Machine-learning estimates, not calculations

I4/mcm Zr2Si(101) on P21/c NdPO4(010) by surrogate r²SCAN+rVV10 (remark: this method failed a lab check: work of separation) => work of separation W_sep 1.38 J/m²
Ru (101̄0)/orthorhombic SrZrO₃ (101) junction by surrogate r²SCAN+rVV10 (remark: this method failed a lab check: work of separation) => work of separation W_sep 2.06 J/m²
Zr₂Si (001)/TiB (001) junction by surrogate r²SCAN+rVV10 => work of separation W_sep 4.98 J/m²
PtSe₂ (0001)/CoGa₃ (100) junction by surrogate r²SCAN+rVV10 => work of separation W_sep 0.97 J/m²
Fe (110)/rutile-type MgF₂ (110) stack by surrogate r²SCAN+rVV10 (remark: this method failed a lab check: a work of adhesion's change between two substrates) => work of separation W_sep 0.98 J/m²
Cmcm CsCuO(100) on R-3c InBO3(10-11) by surrogate r²SCAN+rVV10 => work of separation W_sep 1.29 J/m²
CuInS₂ (110)/monoclinic BiVO₄ (111̄) junction by surrogate r²SCAN+rVV10 => work of separation W_sep 0.55 J/m²
P-3m1 CaMg2Bi2(0001) on R-3m Ba2NF(01-12) by surrogate r²SCAN+rVV10 => work of separation W_sep 0.75 J/m²